Machine-learning estimates, not calculations

ML-HSE06 predicts that substitutional W on the Hf sublattice beside substitutional Ag on the Hf sublattice in monoclinic HfO2 (P21/c) has a complex binding energy for total charge -4 of -0.47 eV.